A fitted model's guesses for known or invented materials (not simulated directly):

[ML-r2SCAN with HSE06 band edges] TlLa2SbO6 [P21/c], La vacancy (remark: further charges may be stable): acceptor ionization energy (0/1-) = 0.65 eV
[ML-DFT-PBEsol] Sr3Ru8B6 [Fmmm], (113) surface: electron work function = 3.45 eV
[ML-r2SCAN+U] YFeO3 [Pnma], at 300 K: isotopically pure κ_ph = 5.8 W m-1 K-1
[ML-r2SCAN+rVV10 with HSE06 band edges] tetragonal ThOSe(001)/tetragonal BaTe3(001) heterostructure: E_v(ThOSe) - E_v(BaTe3) = 0.05 eV
[an ML model of a dielectric-dependent hybrid + spin-orbit coupling] Ca0.5Pb0.5Zr0.75Hf0.25O3/LaScO3 on YInO3(001) (remark: this method failed a lab check): E_c(LaScO3) - E_c(Ca0.5Pb0.5Zr0.75Hf0.25O3) = 0.80 eV
[ML-DFT-HSE06] KOsCl6 [R-3]: predicted bandgap = 2.10 eV
[ML-r2SCAN+D3] a-Se0.49As0.31Sb0.2 (remark: a learned potential made the glass): energy of formation (E_form) = -0.05 eV per atom
[ML-r2SCAN with HSE06 band edges] β-LiAlO2, O_{i} defect (remark: further charges may be stable): acceptor ionization energy (0/1-) = 3.72 eV
[ML-DFT-r2SCAN] Mg14ZrSn [P-6m2]: G-modulus = 21.9 GPa
[ML-DFT-r2SCAN] Mg18Sc3Mn4Zn3 [Cmmm], V_{Sc}^0 defect, Sc-rich: defect formation energy = 1.87 eV
[ML-DFT-r2SCAN] Y3Sc5O12 [Ia-3d], at 300 K: isotopically pure κ_ph = 2.55 W m-1 K-1
[ML-r2SCAN+U] MnZrCo2O6 [P1]: electron band mass = 3.5 m_0
[ML-HSE06 with spin-orbit coupling] Li3In2AgTe4Se [I212121]: predicted bandgap = 1.93 eV
[ML-DFT-r2SCAN] Y3MnSi5 [P-62m], neutral Mn vacancy, Mn-rich: defect formation energy = 0.68 eV
[ML-r2SCAN with hybrid band edges] Y0.6Mg0.4O1.3/Ge7Sn (remark: a learned potential made the glass; this method failed a lab check): electron tunneling barrier = 2.99 eV
[ML-DFT-r2SCAN] CaZrGe2O7 [Cm]: effective mass of holes = 3.2 m_0
[ML-DFT-r2SCAN] MgAl2Si3O10 [P-1], at 300 K: isotopically pure κ_ph = 10.3 W m-1 K-1
[ML-DFT-r2SCAN] Y3MnCrS7 [P63]: effective mass of holes = 2.26 m_0
[ML-DFT-r2SCAN] KZn(ClO2)3 [R3]: ΔH_f = -0.52 eV per atom
[ML-DFT-r2SCAN] crystalline CuIr on Al2O3, with 7 O/nm² at the interface (remark: a learned potential made the glass): W_sep (unrelaxed) = 1.59 J/m²
[an ML model of a dielectric-dependent hybrid + spin-orbit coupling] β-In2Se3/β-Al1.5In0.25Ga0.25O3 on β-Al0.5Ga1.5O3(001) (remark: this method failed a lab check): E_v(β-In2Se3) - E_v(β-Al1.5In0.25Ga0.25O3) = 0.85 eV
[ML-DFT-HSE06] C16H15FN4O [P-1]: predicted bandgap = 3.81 eV
[ML-DFT-r2SCAN] La2MnIrN4 [I41/a]: G-modulus = 65 GPa
[ML-r2SCAN+rVV10] I41/a BaAu2O4(100) on Pmc21 GdGaN2(010) [wurtzite (10-10)] (remark: this method failed a lab check): ideal work of separation = 2.92 J/m²